ML-r²SCAN gives CaPdF4 (#140) (T = 300 K) a thermal diffusivity α (lattice only) of 2.26 mm²/s.
ML-r²SCAN predicts that Ba3Al2MoO9 (#164) (T = 300 K) has a thermal diffusivity α (lattice only) of 2.68 mm²/s.
ML-r²SCAN predicts that K2Zn2O3 (#96) (T = 300 K) has a thermal diffusivity α (lattice only) of 0.77 mm²/s.
ML-r2SCAN+U predicts that NiIn2GeO6 (#146) (T = 300 K) has a thermal diffusivity α (lattice only) of 3.87 mm²/s.
ML-r2SCAN+rVV10 gives CaFBr (#129) (T = 300 K) a thermal diffusivity α (lattice only) of 1.74 mm²/s.
ML-r2SCAN+U predicts that K7Mn4TlF24 (Cmcm) (at 300 K) has a thermal diffusivity α (lattice only) of 0.280 mm²/s.
ML-r2SCAN+U gives Mn2Al2SeS2O7 (#91) (T = 300 K) a thermal diffusivity α (lattice only) of 2.01 mm²/s.
ML-r2SCAN+U predicts that LaGeSbO6 (#149) (T = 300 K) has a thermal diffusivity α (lattice only) of 3.89 mm²/s.
ML-r²SCAN gives ZnSnSbP (#9) (T = 300 K) a thermal diffusivity α (lattice only) of 9.7 mm²/s.
ML-r²SCAN predicts that RaNd2O4 (#139) (T = 300 K) has a thermal diffusivity α (lattice only) of 1.70 mm²/s.
ML-r²SCAN gives Li3BeAlSi2O8 (P21212) (at 300 K) a thermal diffusivity α (lattice only) of 4.6 mm²/s.
ML-r2SCAN+U gives NiAs2S6 (P-31m) (at 300 K) a thermal diffusivity α (lattice only) of 7.2 mm²/s.
ML-r2SCAN+rVV10 predicts that TlNdTe2 (#166) (T = 300 K) has a thermal diffusivity α (lattice only) of 1.16 mm²/s.
ML-r²SCAN gives SrZrTi3S9 (#188) (T = 300 K) a thermal diffusivity α (lattice only) of 1.03 mm²/s.
ML-r²SCAN predicts that BaCu2Cl6O18 (#4) (T = 300 K) has a thermal diffusivity α (lattice only) of 0.43 mm²/s.
ML-r²SCAN predicts that Cs4CaSi2Pb (#110) (T = 300 K) has a thermal diffusivity α (lattice only) of 0.41 mm²/s.